Machine-learning estimates, not calculations

Sc_{Hf}–N_{i} in polar orthorhombic hafnia (space group Pca21, no. 29) was studied in ML-estimated HSE06 (remark: shallow levels aren't counted), where its (+/0) CTL above the VBM equals 2.21 eV.

N_{O}–Co_{i} in theta-aluminum oxide was studied in ML-HSE06, where its binding energy for neutral pair from neutral constituents (positive = bound) equals 3.99 eV.

Within ML-HSE06, S_{C}–Sn_{C} in 4H-silicon carbide (remark: shallow levels aren't counted) is found to have a (+/0) CTL below the CBM of 0.46 eV.

Within ML-HSE06, C on N's site next to Mo on Ga's site in wurtzite GaN (space group P63mc) (remark: shallow levels aren't counted) is found to have a (+/0) CTL below the CBM of 0.98 eV.